Estimates, from a fitted model

For each compound: ML-estimated volume per atom V₀ [Å³]; ML-estimated θ_D [K]; ML-estimated enthalpy of formation from the elements [eV atom⁻¹]; ML-estimated thermal conductivity κ [W/(m K)]; ML-estimated highest Raman-active frequency [cm⁻¹]
ErNi₃Si₉: 14.6 550 -0.41 21.7 442
Ba₂GeTe₅: 36 150 -1.08 0.62 223
Ru3PbO: 14.2 280 -0.17 10.3 427
F₆K₃Li₃S₆W₂: 19.4 230 -1.99 1.25 679
SmPdIn: 22 210 -0.86 10.8 178
K3P2Cu3S7: 22 260 -0.81 1.11 540
CoNiSr (space group F4̄3m, #216): 19.2 220 0.02 14.3 238
As₂NdO₇Rb: 16.0 310 -2.27 1.56 954
H₁₆Ni₂O₁₇S₂ (space group P1̄, #2): 8.7 420 -1.21 1.82 3593
ClFe₄Sb₃: 17.8 280 -0.21 2.62 298
As₂CaNiO₇: 12.3 430 -1.90 3.08 949
Lu₅Na₃O₂₄P₆: 12.2 450 -3.17 2.06 1156
Sr3Bi2TeO9: 15.2 330 -2.12 1.05 685
F₆OZn₄ (space group P6₃mc, #186): 11.4 380 -2.48 3.19 632
GdK₂O₈TlV₂ (space group P3̄m1, #164): 16.8 290 -2.56 1.56 895
Li2ZnAlF7: 10.7 480 -3.32 2.86 698
Bi₂O₁₁Se₄: 14.9 240 -1.01 1.28 871
C₆CoCs₂N₆Na (space group P2₁/c, #14): 19.8 220 -0.20 1.41 2184
Na₂Ca₀.₅₁Si₀.₄₉S₃: 22 310 -1.42 1.07 552
C₃Mn₂Pb₃S₈: 21 190 -0.32 0.90 930
Fe₃Hf₁₆N₄Se₄Sn₄: 17.4 270 -1.00 5.7 447
Be₂P₂Sr: 17.3 500 -0.85 7.9 561
OsSb1.84Bi0.16: 21 310 -0.07 5.6 242
GeO (space group P4/mmm, #123): 14.7 390 -1.39 7.9 512